These calculated values have been blurred a little, so none is exact.

For Rh in Ir at 800 K, we find the approximate r²SCAN free energy of segregation to grain boundaries to be about -0.14 eV.
What does approximate r²SCAN give for the top of the highest hop in which the guest moves of the platinum–vacancy pair moving on the iridium sublattice in iridium? about 1.82 eV.
The entry for Si_C-Sc_Si in 4H-silicon carbide records the approximate HSE06 transition level below conduction band (0/-1) as about 1.9 eV.
System: a substitutional C impurity (As or P site) at the In0.5Ga0.5As/InP(001) interface (0.72×10¹⁴ per cm²); functional: approximate r²SCAN; segregation energy (from the interior of InP): -0.23 eV.
Checked the approximate r2SCAN+rVV10 with HSE06 band edges conduction offset (film less substrate) for a RuAl2(101) [Fddd]/Ca3BN3(110) [P4/mmm] stack and got 0.64 eV.
Evaluating the electron barrier for the PdCoO2(01-15) [R-3m]/InSe(0001) [R3m] contact (remark: this method failed a lab check: a barrier's change between two metals on one substrate) with approximate r2SCAN+rVV10 with HSE06 band edges gives about -0.09 eV.
Modelling monolayer BiITe stacked on monolayer WSeS with approximate r2SCAN+rVV10 with HSE06 band edges, one finds that the electron barrier from the lower sheet into the upper is -1.04 eV.
For reference, the approximate r2SCAN (Ansatz, on a learned potential's structure, grain ang: 16, mesh ang: 32, relaxed ang: 10) segregation energy per defect for the Mo Σ13(510) GB + C_i (site 1) is about -2.3 eV.
Property: binding energy (positive if they attract) (S_O(0) + v_Si(-2) → S_O–v_Si(-2)); system: S on O's site next to a vacancy of Si in alpha-quartz SiO2 (P3221) (remark: the host may rearrange around v_Si(-2)); approximate HSE06 value: 4.40 eV.
Note that the approximate HSE06 transition level above valence band (-1/-2) for F_i-B_Si in alpha-quartz silica (remark: B_Si–F_i(-2) is lower with its parts further apart; B_Si–F_i can rearrange into a lower defect) is about 3.89 eV.
Modelling substitutional As on Si site 7 (5 Ti and 3 Si neighbors) in the film of the amorphous Ti0.50Si0.50/Si contact (sample 11) with approximate HSE06 + SOC, one finds that the segregation energy from the bulk is -0.67 eV.
In the approximate HSE06 description of O_i-C_Si in beta-silicon nitride (remark: C_Si–O_i(0) can rearrange into a lower defect; C_Si–O_i can rearrange into a lower defect), the metastable transition level below conduction band (0/-1) is 2.12 eV.
The hole barrier that approximate r2SCAN with HSE06 band edges assigns to the 6H-SiC(0001)/Dy interface (remark: this method failed its lab check; 4f levels left out) is about 2.8 eV.
